Surrogate-model predictions

Crystal & Space group & Case & Functional & Result \\
\hline
polar orthorhombic HfO2 & - & Se in place of one O atom beside Mg replacing a Hf atom & ML-predicted HSE06 & energy lowering upon pairing, Mg_Hf(-2) + Se_O(+2) → Mg_Hf–Se_O(0) 1.89 eV \\
4H-SiC & P63mc & nearest-neighbor pair of zinc substituting for silicon and phosphorus on the silicon site & ML-predicted HSE06 & binding energy (positive if they attract) (Fermi level at mid-gap) 0.99 eV \\
wurtzite GaN & - & complex of a single Na atom replacing Ga and the N vacancy at nearest-neighbour separation & surrogate HSE06 & binding energy at E_F = mid-gap 2.09 eV \\
α-quartz SiO2 & - & Al_Si substitutional defect in the first coordination shell of O at an interstitial site & ML-HSE06 & E_B (neutral) 1.67 eV \\